* Cs2NiVS4 (#15), Zr substituting for Cs: ML-HSE06 (remark: further charges may be stable) donor level (+/0) above Ev 1.28 eV
* LaHf3Ir6 (#190): ML-r2SCAN+rVV10 bulk modulus K 206 GPa
* La2MgRh4Ge3(001) surface (#115): ML-r2SCAN work function φ 2.59 eV
* Ca12ZrPb2O18 (P3m1), (11-20) surface: ML-r2SCAN E_surf 1.01 J/m2
* Mg6Sb3P (#206): ML-HSE06 predicted electronic band gap 1.53 eV
* RaMgGa4O8 (#2): ML-r2SCANh electronic dielectric constant 3.15
* MgNb6O16 (#8): ML-r2SCANh electronic dielectric constant 4.82
* CaGa2GeN4 (#121), Ge-on-Ga antisite defect: ML-r2SCAN with HSE06 band edges (remark: further charges may be stable) donor level (+/0) above Ev 3.11 eV